Values estimated by a neural network (not simulated directly)

crystal & symmetry & system & functional & remark & result \\
\hline
SrSb2Te4 & P2_1/m & - & ML-r2SCAN+rVV10 & - & isotopically pure average lattice thermal conductivity at room temperature (r2SCAN, BTE) 0.85 W/m-K \\
RbEuSb & P4/nmm & B on Sb's site & ML-HSE06 & further charges may be stable & (1−/0) thermodynamic transition level above the valence band edge 1.24 eV \\